Estimates, from a fitted model

# ML-estimated Debye temperature θ_D [K]; ML-estimated T_m [kelvin]; ML-estimated thermal conductivity [W m⁻¹ K⁻¹]; ML-estimated volume per atom [Å³]
RuIn2.99Zn0.01: 269, 1171, 3.0, 22.3
ZrGe3Ir: 314, 1561, 10, 16.97
Mn2P2S: 483, 1302, 6.9, 14.11
Cu0.2Ni0.8: 439, 1521, 140, 11.04
TbOs2Si1.8Al0.2: 314, 2338, 16, 16.54
LaMg4As12: 283, 1159, 1.6, 22.6
BaV2NiAg2O8: 329, 1401, 1.3, 13.41
SmGe4Pt4: 237, 1439, 12, 17.60
PrZrSc: 224, 1408, 10, 27.4
NiGaO2: 502, 1831, 51, 10.40
TaB2S2: 364, 1744, 35, 13.89
AlSi2Zr5: 392, 2175, 11, 19.48
PrAs2S2: 270, 1397, 1.5, 22.7
Hf0.2Zr0.8: 249, 1898, 19, 23.0
ScPdBi: 252, 1522, 4.8, 22.0
NdRh0.9Ni0.1Ge3: 297, 1421, 14, 18.92
SnTePbPd0.8Se0.2: 164, 874, 10, 26.0
AlCuSe3Zn: 269, 1420, 2.3, 21.9
DyCoAsO: 319, 1805, 6.8, 15.48
Nb4.67Ta0.1Te4: 254, 1755, 4.2, 21.8
BaTeS2: 213, 1082, 1.2, 27.6
TbRe2SiC: 335, 2318, 15, 15.34
KAs2BiS6: 192, 794, 0.70, 25.0
Nb2In0.11Sn0.89N: 336, 1895, 16, 15.24
HoRhGa5: 338, 1383, 34, 17.74
Al5Pb3Pt: 224, 882, 16, 22.0
Ni3Ge5 [P2_1/c]: 347, 1012, 28, 14.54
CaGe3Ir: 250, 1286, 17, 19.16
GdIrAs: 231, 1972, 5.8, 19.68
NbRh2: 393, 1979, 21, 14.88
Sr8Al8.36Si37.64: 449, 1198, 12, 20.4
YCu3: 266, 1177, 30, 16.34